Surrogate-model predictions

compound	functional	remark	work of separation [J/m²]
Cu (111) (Fm$\bar{3}$m)/CdTe (111)B (F$\bar{4}$3m) junction	ML-r2SCAN+rVV10	this method failed a lab check: work of separation	1.42
Ta (110) (Im$\bar{3}$m)/GaN (100) (F$\bar{4}$3m) junction	ML-r2SCAN+rVV10	this method failed a lab check: work of separation	5.38
Ta$_{5}$B$_{6}$ (010) (Cmmm)/Ba$_{2}$ZnSb$_{2}$ (010) (Ibam) junction	ML-r2SCAN+rVV10	this method failed a lab check: work of separation	1.33
ZrC (100) (Fm$\bar{3}$m)/Ba$_{2}$PbO$_{4}$ (001) (I4/mmm) junction	ML-r2SCAN+rVV10	this method failed a lab check: work of separation	1.36
Ta (110) on a MgCO$_{3}$ (10$\bar{1}$4) substrate	ML-r2SCAN+rVV10	this method failed a lab check: a work of adhesion's change between two substrates	0.72
TaN (100) (Fm$\bar{3}$m)/ZrSi (111) (Cmcm) junction	ML-r2SCAN+rVV10	-	2.59
P63/mmc PdTe(0001) on P63/mmc BaAgSb(0001)	ML-r2SCAN+rVV10	this method failed a lab check: work of separation	1.07
RuO$_{2}$ (101) (P4$_{2}$/mnm)/MnGa (001) (P4/mmm) junction	ML-r2SCAN+rVV10	-	4.11
TiRe (111) (Pm$\bar{3}$m)/ScPd$_{3}$ (110) (Pm$\bar{3}$m) junction	ML-r2SCAN+rVV10	-	4.48
Cmcm ScGe(001) on Pm-3m HoTl(110)	ML-r2SCAN+rVV10	-	1.89
Sc$_{2}$O$_{2}$S (0001) (P6$_{3}$/mmc)/HgCdO$_{2}$ (010) (C2/m) junction	ML-r2SCAN+rVV10	-	0.8
Ga$_{4}$GeO$_{8}$ (20$\bar{1}$) (C2/m)/AlGaN$_{2}$ (010) (Pmc2$_{1}$) [wurtzite (10-10)] junction	ML-r2SCAN+rVV10	-	1.06